These calculated values have been blurred a little, so none is exact

We ran approximate HSE06 on N in place of one O atom in Hf0.5Zr0.5O2 in hafnia's polar orthorhombic form, with Hf and Zr in alternate (001) planes and found that its transition level below conduction band (+3/+2) is 4.16 eV.